Estimates, from a fitted model

For each compound: ML-estimated thermal conductivity κ [W/mK]; ML-estimated shear modulus [GPa]; ML-estimated linear thermal expansion coefficient [10⁻⁶/K]
Cd0.9766Mg0.0234Te 3.34 13.8 5.0
AgF3H8N2 1.06 8.2 28.3
GdKO2 4.79 48.5 14.0
GeI6K2 0.470 5.1 38.7
Gd2.98Pb0.02Fe5O12 4.49 70 8.1
BGd3O6 2.65 61 8.5
Co2S8Sn3 2.18 29.3 12.1
In5Br9 0.85 5.8 30.6
Cr3MnS14Ta3 3.58 33.0 10.9
AsOTe 2.43 15.2 18.9
AgBiOTe 0.61 21.4 19.4
AuEr3S8Ta2 1.11 39.5 10.2
Cd0.84Mn0.16Te 1.69 13.3 5.9
In0.539Nb3Te3.92Au0.08 1.46 35.0 11.7
Zn0.8Hg0.2S 2.18 28.4 6.6
AlLaS3 1.66 37.2 13.0
Mo9Pt2S6 3.21 57 9.9
ordered Cd0.25Hg0.75S 1.09 16.3 3.5
Zn0.8Mg0.2Se 4.39 25.0 7.5
Cu2O7Si2 7.5 32.2 8.1
K3Bi2Br9 0.331 6.8 32.9
TaP0.7885Sb0.0415 10.8 101 7.3
Ho2Te5 23.1 26.2 14.5
Cd12K3P10Y 1.77 23.6 17.4